Formula; Space group; Functional; Electrical resistivity at 300 K [micro-ohm cm]
PtNi3Ge4; Cccm; ML-r²SCAN; 17.6
zirconium dihydride; Fm-3m; ML-r²SCAN; 17.0
Nd8AsN4Cl3; P21; ML-r²SCAN; 70
Ir2TaCa; P4/mmm; ML-r²SCAN; 23.4